Values estimated by a neural network for real and hypothetical materials (not calculations).

Task: estimate the ML-r2SCAN result for Al₇GaSn₈Pd₈ (I4mm).
Answer: ρ_calc 7.4 g/cm^3